# Surrogate-model predictions for materials that may not exist

Calculations on amorphous Zr36Cu33Ba31 oxide with ML-DFT-r2SCAN (remark: a learned potential made the glass) yield a zero-frequency dielectric constant of 16.5.
Calculations on hexagonal Sr5As3H (P63/mcm, #193) with ML-DFT-r2SCAN yield a r2SCAN electronic dielectric constant of 8.1.
With ML-DFT-r2SCAN, we obtain for monoclinic Rb2RuSe3O12 (C2/m, #12) a hole effective mass of 8.4 m_e.
Calculations on Ti (0001) on TiO2 (101) (anatase type) with ML-r²SCAN+rVV10 with HSE06 band edges yield an n-SBH of 0.04 eV.